* (231) F11 Sr1 Ta2 surface [Ibam]: ML-r2SCAN surface energy 0.27 J/m2
* (010) Mg2 Mn1 Se3 surface [Cc]: ML-r2SCAN+rVV10 surface energy 0.63 J/m2